Estimates from a network trained on simulations (not simulated directly)

Formula & Space group & Theory & Colour CIELAB (L*) \\
\hline
AlTi$_{3}$N & Pnma & ML-DFT (r2SCAN) & 76.6 \\
ordered Sb$_{0.5}$As$_{0.5}$Ni & I$\bar{4}$2m & ML-DFT (r2SCAN) & 81.6 \\
PdTa$_{8}$ & Fmmm & ML-DFT (r2SCAN) & 81.7 \\
HfNb2P & Cmcm & ML-DFT (r2SCAN) & 77.2 \\
Sc$_{4}$CaSe$_{5}$ & C2/m & ML-DFT (r2SCAN) & 56.3 \\
Al$_{2}$Au & I4$_{1}$/amd & ML-DFT (r2SCAN) & 80.9 \\
Ir$_{2}$Sr$_{3}$Sb$_{4}$ & C2/m & ML-r²SCAN+rVV10 & 72.3 \\
Sn$_{2}$Al$_{3}$PdSc$_{3}$ & P$\bar{6}$2m & ML-DFT (r2SCAN) & 75.9 \\
AlInNiBC2 & Cm & ML-DFT (r2SCAN) & 67.0 \\
GaZn5Al2 & C2/m & ML-DFT (r2SCAN) & 92.9 \\
In$_{7}$La$_{10}$Sb$_{2}$Te$_{5}$ & I$\bar{4}$3m & ML-r²SCAN+rVV10 & 69.3 \\
La$_{8}$Sb$_{3}$PCs$_{4}$ & R$\bar{3}$m & ML-r²SCAN+rVV10 & 62.7 \\